# ML estimates for real and hypothetical materials (not simulated directly)

crystal; theory; remark; separation work [J m-2]
stack of two IrSe₂ monolayers; ML-r²SCAN+rVV10; this method failed a lab check; 0.612
stack of two SnP₂S₆ monolayers; ML-r²SCAN+rVV10; this method failed a lab check; 0.245
stack of two CaHI monolayers; ML-r²SCAN+rVV10; this method failed a lab check; 0.229
stack of two Cd₂Ga₂S₅ monolayers; ML-r²SCAN+rVV10; this method failed a lab check; 0.322